Estimates for ideal, clean interfaces

Crystal; Functional; Remark; Result
TiAl(101)/Rb2Se(110) junction; surrogate r²SCAN+rVV10; this method failed a lab check: work of separation; separation work 0.81 J/m2
HfMo2(100)/Si(100) junction; surrogate r²SCAN+rVV10; this method failed a lab check: work of separation; separation work 5.1 J/m2
CuPd(110) on TiAl-ended Ti3AlN(111) (antiperovskite structure); surrogate r²SCAN+rVV10; this method has passed no lab check, and failed one on pairs that react; ideal work of separation (W_sep) 4.42 J/m2
Zr(10-10)/Ge2ON2(110) junction; surrogate r²SCAN+rVV10; this method failed a lab check: work of separation; separation work 3.75 J/m2
cubic HfO2(111)/CrGeTe3(0001) junction; surrogate r²SCAN+rVV10; -; separation work 0.28 J/m2
ScAs(100)/Zr5Al3C(10-10) junction; surrogate r²SCAN+rVV10; -; separation work 2.02 J/m2
Sr2Nb5O9(001)/Au(111) junction; surrogate r²SCAN+rVV10; -; separation work 1.62 J/m2
YbSi2(10-11)/NaI(110) junction; surrogate r²SCAN+rVV10; this method failed a lab check: work of separation; separation work 0.39 J/m2
ScAl3(111)/InF3(11-20) junction; surrogate r²SCAN+rVV10; this method failed a lab check: work of separation; separation work 1.93 J/m2
PdCoO2(01-12)/ZnCN2(110) junction; surrogate r²SCAN+rVV10; this method failed a lab check: work of separation; separation work 1.08 J/m2
Pm-3m LaPd3(100) on I4/mmm Pt2Si(100); surrogate r²SCAN+rVV10; -; separation work 3.21 J/m2
TiTc(110)/Ti2C(100) junction; surrogate r²SCAN+rVV10; -; separation work 4.02 J/m2
ScRh3(100)/SrN6(001) junction; surrogate r²SCAN+rVV10; this method failed a lab check: work of separation; separation work 1.16 J/m2
V2C(010)/Co2Si(101) junction; surrogate r²SCAN+rVV10; -; separation work 5.06 J/m2
CuZn(110) on LiCl(001) (rock salt structure); surrogate r²SCAN+rVV10; this method failed a lab check: a work of adhesion's change between two substrates; ideal work of separation (W_sep) 0.32 J/m2
NbPd3(001)/MnAl(201) junction; surrogate r²SCAN+rVV10; -; separation work 4.02 J/m2
TiC(100)/Ta2Si(211) junction; surrogate r²SCAN+rVV10; -; separation work 3.39 J/m2
Pm-3m HoRh(111) on I4/mmm Sr4P2O(101); surrogate r²SCAN+rVV10; this method failed a lab check: work of separation; separation work 1.83 J/m2
Au(111)/Rh(111) junction; surrogate r²SCAN+rVV10; -; separation work 3.14 J/m2
Au(111)/Pa(110) junction; surrogate r²SCAN+rVV10; -; separation work 3.29 J/m2
RuO2(100)/Ru5Si3(100) junction; surrogate r²SCAN+rVV10; -; separation work 2.82 J/m2
MoC(10-10)/TeO2(100) junction; surrogate r²SCAN+rVV10; this method failed a lab check: work of separation; separation work 0.35 J/m2
P-3m1 TiS2(0001) on I-42d MgGeP2(101); surrogate r²SCAN+rVV10; -; separation work 0.67 J/m2
TiRe(111)/Bi2Te2S(0001) junction; surrogate r²SCAN+rVV10; this method failed a lab check: work of separation; separation work 2.33 J/m2
Re(0001)/BeAl2O4(100) interface; surrogate r²SCAN+rVV10; this method failed a lab check: a work of adhesion's change between two substrates; ideal work of separation (W_sep) 1.62 J/m2
P6/mmm NdGa2(10-12) on P63/mmc V2AlC(0001); surrogate r²SCAN+rVV10; -; separation work 3.36 J/m2
YAg(111)/Mo2N(001) junction; surrogate r²SCAN+rVV10; -; separation work 2.79 J/m2
PtAl(100)/β-W(100) junction; surrogate r²SCAN+rVV10; -; separation work 4.79 J/m2
ThIr5(10-10)/Ho(0001) junction; surrogate r²SCAN+rVV10; -; separation work 4.49 J/m2
Pm(0001)/ZrSi(111) junction; surrogate r²SCAN+rVV10; -; separation work 2.58 J/m2
Fm-3m TiN(100) on P42/nmc HfO2(100); surrogate r²SCAN+rVV10; this method failed a lab check: work of separation; separation work 1.56 J/m2
InBO3(10-11)/BeS(110) junction; surrogate r²SCAN+rVV10; -; separation work 1.12 J/m2